Estimates, from a fitted model

The ML-estimated bandgap of Na2SnSe3 is 2.2 eV at ambient temperature.
For comparison, CaBi2O6 has an ML-estimated bandgap of 2.52 eV.
The ML-estimated band gap energy of Cu0.9Ca0.1As2 (room temperature) is 1.4 electron-volts.
The reference value for the ML-estimated band gap of PrF6N9 is 6.94 eV.